Neural-network predictions:

compound & space group & system & theory & remark & result \\
\hline
monoclinic Ca$_7$ZnZr$_{12}$O$_{32}$ & Cm & - & ML-r²SCAN & - & predicted band gap E$_g$ 4.29 eV \\
orthorhombic Zr$_5$CuAl$_2$ & Pbam & - & ML-r²SCAN & - & ΔE$_f$ -0.28 eV atom⁻¹ \\
Na6Mg2(CO3)4(SO4) & Fd-3 & - & ML-r²SCAN & - & m$_h$ 24.4 m_0 \\
Zn$_x$Cd$_{1-x}$Se (x = 0.25)/In$_{0.875}$Al$_{0.125}$As$_{0.125}$P$_{0.875}$ heterojunction, strained to GaAs (001) & - & - & ML-HSE06 with spin–orbit coupling & this method failed a lab check & electron barrier from the first layer into the second layer 0.44 eV \\
tetragonal CaSiP$_2$ & I-42d & - & ML-HSE06 & - & electronic dielectric constant 8.2 \\
monoclinic RbAuCl$_4$ & C2/c & - & ML-r2SCAN and r2SCAN+rVV10 & - & ε$_s$ 4.96 \\
triclinic CoC$_{20}$N$_2$F$_{28}$ & P-1 & - & ML-r²SCAN & - & ε$_∞$ (r2SCAN) 2.27 \\
rhombohedral Ca$_4$Al$_2$As$_2$Se$_3$ & R-3m & (0001) surface plane & ML-r²SCAN & - & surface energy σ 0.67 J/m² \\
orthorhombic CuAlTeSe & I2$_1$2$_1$2$_1$ & - & ML-r2SCAN+rVV10, quasi-harmonic to first order & - & mean linear thermal expansion coefficient at 300 K from r2SCAN 8.4 10⁻⁶/K \\
RbSmSe$_2$(11-20) [R-3m]/NaTmS$_2$(10-14) [R-3m] interface & - & - & ML-r2SCAN+rVV10 with HSE06 band edges & 4f levels left out & hole barrier from the film into the substrate 0.61 eV \\
RhGeTe3 & R-3 & Fe on Te's site, in the growth that favours it most & ML-r2SCAN+rVV10 with HSE06 band edges & further charges may be stable & formation energy (E$_F$ = E$_g$/2) 2.46 eV \\
monoclinic Ba$_3$Mn$_2$FeO$_9$ & C2/c & - & ML-r²SCAN & - & predicted band gap E$_g$ 1.00 eV \\
triclinic Mn$_3$FeF$_{11}$ & P1 & - & ML-r²SCAN & - & bulk modulus K 27.0 GPa \\
Rh(001) deposited on CaMoO$_4$(112) (scheelite type) & - & - & ML-r2SCAN+rVV10 with HSE06 band edges & - & n-SBH 1.05 eV \\
MoSc on amorphous ZrO2 with 2 O/nm² between them & - & - & ML-r²SCAN & a learned potential made the glass & W$_{sep}$ (unrelaxed) 4.47 J/m² \\
PdZn–ZnS(110) interface & - & - & ML-r2SCAN with HSE06 band edges & this method failed a lab check & n-SBH 1.59 eV \\
orthorhombic BaPdNi$_2$ & Cmcm & (010) surface plane & ML-RPBE & - & RPBE ΔE$_{ads}$(*O) -0.47 eV \\
amorphous Zr$_{0.56}$K$_{0.44}$O$_{1.34}$ & - & - & ML-r²SCAN & a learned potential made the glass & static relative permittivity 15.2 \\
amorphous SiO$_2$/HfO$_2$ with a dipole layer of Bi oxide & - & - & ML-r²SCAN & a learned potential made the glass; this method failed a lab check; the HfO2 is largely crystalline & ΔVt -0.719 V \\
LiSO3Cl & C2/m & interstitial S & ML-HSE06 & further charges may be stable & trap level E$_t$ − E$_v$ (+1/0) 2.36 eV \\
rhombohedral Hf$_2$CTe & R3m & - & ML-r²SCAN & - & bare plasma frequency ω$_{pl}$ 2.61 eV \\
monoclinic Sn$_2$PdBr$_6$ & P2$_1$/c & T = 300 K & ML-r2SCAN+rVV10 & - & lattice thermal conductivity without isotope scattering 0.39 W/m-K \\
tetragonal La$_2$Cu$_4$AuSi$_3$ & P-4m2 & (112) surface plane & ML-r²SCAN & - & surface energy σ 1.21 J/m² \\
BiIn3S6 & P21/m & Bi and In on each other's sites, charge: 0 & ML-r2SCAN+rVV10 & - & site-exchange energy for two neighboring atoms 0.72 eV \\
monoclinic Li$_2$Nb$_3$AuSe$_9$ & P2$_1$/m & - & ML-r2SCAN+rVV10 & - & predicted band gap E$_g$ 0.00 eV \\
P63/mmc WSe2(0001) on Pnnm RuSb2(101) & - & - & ML-r2SCAN+rVV10 & this method failed a lab check & work of interfacial separation 0.44 J/m² \\
SnBa5O4(BO3)2 & Pnma & - & ML-r²SCAN & - & ΔE$_f$ -2.86 eV atom⁻¹ \\
C6H4O2NI & P21 & (001) surface & ML-r²SCAN & - & ionization potential (IP) 5.90 eV \\
NbN(10-11) [P-6m2]/Si(100) [Fd-3m] interface & - & - & ML-r2SCAN+rVV10 with HSE06 band edges & this method failed a lab check & n-SBH 0.54 eV \\
monoclinic CuNiZrTe$_3$ & C2/m & (10-1) surface plane & ML-r²SCAN & - & surface energy σ 0.18 J/m² \\
rhombohedral Bi & R-3m & Sb in dilute solid solution & ML-r2SCAN+rVV10 & - & ΔH$_{sol}$ (elemental solute reference) 0.09 eV \\
Fm-3m KF(100) on F-43m BeSe(100), fit 2 & - & - & ML-r2SCAN+rVV10 with HSE06 band edges & - & hole barrier from the film into the substrate -4.89 eV \\